# ML estimates for materials that may not exist (not calculations)

1L-SnSe2 supported on Mg (0001) / ML-r²SCAN+rVV10 / unrelaxed interfacial cleavage energy 6.53 J/m^2
1L-Bi2Te3 supported on As (01-12) / ML-r²SCAN+rVV10 / unrelaxed interfacial cleavage energy 0.33 J/m^2
1L-PtS2 supported on Zn (10-10) / ML-r²SCAN+rVV10 / unrelaxed interfacial cleavage energy 0.51 J/m^2
monolayer WSe2 on TiN(110) / ML-r²SCAN+rVV10 / unrelaxed interfacial cleavage energy 1.03 J/m^2
1L-ZrNCl supported on Zn (0001) / ML-r²SCAN+rVV10 / unrelaxed interfacial cleavage energy 0.31 J/m^2
1L-SnSe2 supported on Td-MoTe2 / ML-r²SCAN+rVV10 / unrelaxed interfacial cleavage energy 0.26 J/m^2
monolayer MoSSe (S side down) on TiN(110) / ML-r²SCAN+rVV10 / unrelaxed interfacial cleavage energy 1.40 J/m^2
monolayer arsenene on TiTe2 / ML-r²SCAN+rVV10 / unrelaxed interfacial cleavage energy 0.25 J/m^2
1L-GaTe supported on VTe2 / ML-r²SCAN+rVV10 / unrelaxed interfacial cleavage energy 0.24 J/m^2
1L-WSi2N4 supported on Td-WTe2 / ML-r²SCAN+rVV10 / unrelaxed interfacial cleavage energy 0.27 J/m^2
1L-α-In2Se3 (tetrahedral In down) supported on Os (0001) / ML-r²SCAN+rVV10 / unrelaxed interfacial cleavage energy 2.60 J/m^2
1L-MoS2 supported on Td-WTe2 / ML-r²SCAN+rVV10 / unrelaxed interfacial cleavage energy 0.27 J/m^2
1L-GaS supported on Pb (111) / ML-r²SCAN+rVV10 / unrelaxed interfacial cleavage energy 0.30 J/m^2
1L-phosphorene supported on Re (0001) / ML-r²SCAN+rVV10 / unrelaxed interfacial cleavage energy 3.81 J/m^2
1L-antimonene supported on Cu (110) / ML-r²SCAN+rVV10 / unrelaxed interfacial cleavage energy 1.31 J/m^2
1L-PtS2 supported on Pt3Sn (111) / ML-r²SCAN+rVV10 / unrelaxed interfacial cleavage energy 1.21 J/m^2
1L-WSSe (S side down) supported on CoSi2 (111) / ML-r²SCAN+rVV10 / unrelaxed interfacial cleavage energy 0.38 J/m^2
monolayer SnS on RhTe2 / ML-r²SCAN+rVV10 / unrelaxed interfacial cleavage energy 0.40 J/m^2
1L-WSi2N4 supported on 1T-TaS2 / ML-r²SCAN+rVV10 / unrelaxed interfacial cleavage energy 0.32 J/m^2
1L-BiOBr supported on Ni (100) / ML-r²SCAN+rVV10 / unrelaxed interfacial cleavage energy 0.70 J/m^2
1L-SnS supported on NiTe2 / ML-r²SCAN+rVV10 / unrelaxed interfacial cleavage energy 0.40 J/m^2
1L-MoTe2 supported on VSe2 / ML-r²SCAN+rVV10 / unrelaxed interfacial cleavage energy 0.34 J/m^2
1L-SnO supported on Fe (110) / ML-r²SCAN+rVV10 / unrelaxed interfacial cleavage energy 1.72 J/m^2
1L-Bi2Se3 supported on Cu (110) / ML-r²SCAN+rVV10 / unrelaxed interfacial cleavage energy 1.64 J/m^2
1L-WSi2N4 supported on Td-MoTe2 / ML-r²SCAN+rVV10 / unrelaxed interfacial cleavage energy 0.27 J/m^2
1L-h-BN supported on Ta (110) / ML-r²SCAN+rVV10 / unrelaxed interfacial cleavage energy 0.32 J/m^2
1L-PdSe2 supported on PtTe / ML-r²SCAN+rVV10 / unrelaxed interfacial cleavage energy 0.32 J/m^2
monolayer GaS on Pb(110) / ML-r²SCAN+rVV10 / unrelaxed interfacial cleavage energy 0.28 J/m^2
1L-GeSe supported on Hf (0001) / ML-r²SCAN+rVV10 / unrelaxed interfacial cleavage energy 4.47 J/m^2
1L-WSSe (S side down) supported on HfTe2 / ML-r²SCAN+rVV10 / unrelaxed interfacial cleavage energy 0.26 J/m^2
1L-ZrSe2 supported on Rh (111) / ML-r²SCAN+rVV10 / unrelaxed interfacial cleavage energy 1.57 J/m^2
1L-MoTe2 supported on NbS2 / ML-r²SCAN+rVV10 / unrelaxed interfacial cleavage energy 0.37 J/m^2